Learned estimates of DFT results (not first-principles results)

crystal; symmetry; system; functional; result
La9Zn6Ga6Ni12Rh; P-3m1, no. 164; (10-13) slab; an ML model of the study of adsorption in HSE06+D4 (starting from r2SCAN's structures); S adsorption energy (HSE06+D4) -3.06 eV
Li6V2Sn4S3O3; C2/m; (40-1) surface; ML-RPBE; adsorption energy of atomic nitrogen at the GGA-RPBE level 0.48 eV
SrSn8; I4/mmm, no. 139; (001) slab; ML-BEEF-vdW, on RPBE's structures; energy of adsorption Ead of oxygen at the BEEF-vdW level 0.26 eV
Pd4Ag3Hg; Cmcm; (001) surface; ML-r²SCAN; DFT-r2SCAN adsorption energy of atomic fluorine 0.32 eV
TaBeB; R3, no. 146; (11-20) slab; ML-r²SCAN; DFT-r2SCAN adsorption energy of atomic sulfur -3.26 eV
W2Cr; I4/mcm; (110) surface; ML-RPBE; adsorption energy of atomic oxygen at the GGA-RPBE level -1.83 eV
Pd2VSi; Fm-3m, no. 225; (110) slab; ML-BEEF-vdW, on RPBE's structures; ΔE_CH3* (BEEF-vdW) 0.59 eV
Sc10Ti13N27; Cm, no. 8; (010) slab; ML-RPBE; adsorption energy of atomic hydrogen at the GGA-RPBE level -1.00 eV
LiCoGe; P4/nmm, no. 129; (001) slab; ML-RPBE; adsorption energy of atomic chlorine at the GGA-RPBE level -1.06 eV
RuPd2Pt; P4mm, no. 99; (110) slab; an ML model of the study of adsorption in HSE06 (starting from r2SCAN's structures); HSE06-calculated hydrogen adsorption energy ΔE_H -0.73 eV
BaGa2As2; P21/c; (121) surface; ML-r²SCAN; DFT-r2SCAN adsorption energy of atomic sulfur -1.03 eV
GaIn4Sb5; Imm2; (100) surface; ML-r²SCAN; DFT-r2SCAN adsorption energy of atomic nitrogen 1.56 eV
In2SbTe3; Immm, no. 71; (011) slab; ML-r²SCAN; DFT-r2SCAN adsorption energy of atomic hydrogen 0.31 eV
IrPdCo; Fdd2, no. 43; (010) slab; ML-RPBE; E_ads of COOH (RPBE) -0.69 eV
Ca2FeCrO5; Pmc2_1, no. 26; (010) slab; ML-r²SCAN; DFT-r2SCAN adsorption energy of atomic hydrogen -0.88 eV
CsAg; R-3m; (10-11) surface; ML-RPBE; E_ads of OOH (RPBE) 2.68 eV
AcTaO4; P2_1/c, no. 14; (100) slab; ML-r²SCAN; OH adsorption energy (r2SCAN) 1.87 eV
ordered Si0.25Sn0.75; I4/mmm, no. 139; (112) slab; ML-BEEF-vdW, on RPBE's structures; energy of adsorption Ead of oxygen at the BEEF-vdW level -0.60 eV
Nd3NaSnO7; P6_3, no. 173; (10-10) slab; ML-RPBE; adsorption energy of atomic hydrogen at the GGA-RPBE level -0.10 eV
ZnIn2O4; I-4, no. 82; (100) slab; an ML model of the study of adsorption in HSE06+D4 (starting from r2SCAN+rVV10's structures); O adsorption energy (HSE06+D4) 2.98 eV
Hf2VCd2Hg2Ir3; Pnma, no. 62; (001) slab; ML-r²SCAN; DFT-r2SCAN adsorption energy of atomic oxygen 1.62 eV
Pd12P2H5; P4mm, no. 99; (001) slab; ML-r²SCAN; DFT-r2SCAN adsorption energy of atomic oxygen 0.46 eV
Hf3VCu2N2; P3m1; (10-10) surface; an ML model of the study of adsorption in HSE06+D4 (starting from r2SCAN's structures); F adsorption energy (HSE06+D4) -2.72 eV
Sr6O5(O2); P4/nmm, no. 129; (112) slab; ML-BEEF-vdW, on RPBE's structures; energy of adsorption Ead of hydrogen at the BEEF-vdW level -0.80 eV